Surrogate-model predictions

At the estimated DFT-HSE06 level, the P–As complex (P_{O}–As_{Zr}) in baddeleyite (ZrO₂) shows a pair binding energy ((As_{Zr}-P_{O})⁶⁺ formed from As_{Zr}⁺ + P_{O}⁵⁺, isolated defects minus complex) of 0.87 eV.
According to ML-estimated DFT-r2SCAN, migration of the Te_{N}–Vac_{N} pair in AlN (#186) (wurtzite, charge state +2) has a migration barrier of 4.81 eV.